A fitted model's guesses for real and hypothetical materials (not first-principles results):

ML-DFT-r2SCAN predicts that Ba4La5Pt2Pb2Au2 (P6322, no. 182) has a plasma frequency of 1.61 eV.